Estimates for ideal, clean interfaces

1. monoclinic MoO$_{2}$(010) on a Bi$_{2}$O$_{3}$(010) substrate: ML-estimated r2SCAN+rVV10 (remark: this method failed a lab check: work of separation) work of interfacial separation 0.5 J m⁻²
2. SiC$_{2}$N$_{4}$(100) on a HfGeO$_{4}$(001) substrate: ML-estimated r2SCAN+rVV10 work of interfacial separation 1.2 J m⁻²
3. Ce(111)/Mo$_{2}$C(110): ML-estimated r2SCAN+rVV10 (remark: this method has passed no lab check, and failed one on pairs that react) work of separation (WoS) 4 J m⁻²
4. Lu(0001) on a NiSb(10$\bar{1}$1) substrate: ML-estimated r2SCAN+rVV10 work of interfacial separation 3.6 J m⁻²
5. Pm-3m ScPt3(100) on Pm-3m Ti3InN(100): ML-estimated r2SCAN+rVV10 work of interfacial separation 4.3 J m⁻²
6. P3121 IrGe4(10-10) on P21/c Ba2TiO4(001): ML-estimated r2SCAN+rVV10 (remark: this method failed a lab check: work of separation) work of interfacial separation 1.1 J m⁻²
7. TaNi$_{2}$(001) on an InGaZnO$_{4}$(11$\bar{2}$0) substrate: ML-estimated r2SCAN+rVV10 (remark: this method failed a lab check: work of separation) work of interfacial separation 2.3 J m⁻²
8. CuInO$_{2}$(01$\bar{1}$2) on an OsP$_{2}$(001) substrate: ML-estimated r2SCAN+rVV10 work of interfacial separation 1.7 J m⁻²
9. ZrSe$_{3}$(001) on a GaSe(0001) (P6$_{3}$/mmc) substrate: ML-estimated r2SCAN+rVV10 work of interfacial separation 0.3 J m⁻²
10. Ti$_{3}$AlC(110) on a TiAl$_{3}$(001) substrate: ML-estimated r2SCAN+rVV10 work of interfacial separation 3.6 J m⁻²
11. I4/m Nb5Te4(100) on P6/mmm LaGa2(0001): ML-estimated r2SCAN+rVV10 work of interfacial separation 1.3 J m⁻²
12. Ti(10$\bar{1}$0) on a cubic La(111) substrate: ML-estimated r2SCAN+rVV10 work of interfacial separation 2.7 J m⁻²
13. TmMg(110) on a W$_{2}$C(010) substrate: ML-estimated r2SCAN+rVV10 work of interfacial separation 3.9 J m⁻²
14. Ce(111)/MoB(112): ML-estimated r2SCAN+rVV10 (remark: this method has passed no lab check, and failed one on pairs that react) work of separation (WoS) 3.4 J m⁻²
15. IrGe$_{4}$(10$\bar{1}$1) on a Th(100) substrate: ML-estimated r2SCAN+rVV10 work of interfacial separation 2.7 J m⁻²
16. Rh(110) on a Si$_{3}$Ge(110) [diamond structure (100)] substrate: ML-estimated r2SCAN+rVV10 (remark: this method failed a lab check: work of separation) work of interfacial separation 5.1 J m⁻²
17. Cmcm VB(010) on F-43m CdSe(111)A: ML-estimated r2SCAN+rVV10 (remark: this method failed a lab check: work of separation) work of interfacial separation 2.1 J m⁻²
18. Ir$_{2}$P(100) on a NaLuS$_{2}$(10$\bar{1}$4) substrate: ML-estimated r2SCAN+rVV10 (remark: this method failed a lab check: work of separation) work of interfacial separation 1.9 J m⁻²
19. Fd-3m YRh2(110) on I41md TaAs(001): ML-estimated r2SCAN+rVV10 work of interfacial separation 4.5 J m⁻²
20. LaRh(010) on a Sr$_{2}$SnS$_{4}$(010) substrate: ML-estimated r2SCAN+rVV10 (remark: this method failed a lab check: work of separation) work of interfacial separation 1.1 J m⁻²
21. R-3m NaTmS2(10-14) on Cmce Bi2TeO6(010): ML-estimated r2SCAN+rVV10 work of interfacial separation 1.2 J m⁻²
22. P21/c MoO2(10-1) on I4/mmm ZrH2(101): ML-estimated r2SCAN+rVV10 work of interfacial separation 3 J m⁻²
23. Ir(111) on a LaPd$_{3}$(111) substrate: ML-estimated r2SCAN+rVV10 work of interfacial separation 3.4 J m⁻²
24. Sb(0001)/CaWO$_{4}$(112): ML-estimated r2SCAN+rVV10 (remark: this method failed a lab check: a work of adhesion's change between two substrates) work of separation (WoS) 0.3 J m⁻²
25. tetragonal MoO$_{2}$(101) on a NbSi$_{2}$(0001) substrate: ML-estimated r2SCAN+rVV10 work of interfacial separation 2.5 J m⁻²
26. CoSi(100) on a Pd$_{3}$Sn(110) substrate: ML-estimated r2SCAN+rVV10 work of interfacial separation 3.1 J m⁻²
27. Sc$_{2}$C(01$\bar{1}$1) on a Sr$_{2}$Si(001) substrate: ML-estimated r2SCAN+rVV10 (remark: this method failed a lab check: work of separation) work of interfacial separation 1.1 J m⁻²
28. Rh(001)/Ti-terminated TiB$_{2}$(0001): ML-estimated r2SCAN+rVV10 (remark: this method has passed no lab check, and failed one on pairs that react) work of separation (WoS) 6.9 J m⁻²
29. ZrSi$_{2}$(010) on an Ir(100) substrate: ML-estimated r2SCAN+rVV10 work of interfacial separation 5.7 J m⁻²
30. ZnAl$_{2}$O$_{4}$(100) on a CaF$_{2}$(110) substrate: ML-estimated r2SCAN+rVV10 work of interfacial separation 1 J m⁻²
31. Ta(110) on a CdO(100) substrate: ML-estimated r2SCAN+rVV10 (remark: this method failed a lab check: work of separation) work of interfacial separation 3.8 J m⁻²
32. Zn$_{2}$SnO$_{4}$(100) [spinel (110)] on a Na$_{3}$OCl(110) substrate: ML-estimated r2SCAN+rVV10 work of interfacial separation 2.2 J m⁻²